Surrogate-model predictions

We ran surrogate r2SCAN+rVV10 on the Ir(111)/BaF2(110) interface (remark: this method failed a lab check: a work of adhesion's change between two substrates) and found that its interface separation energy is 0.5 J m⁻².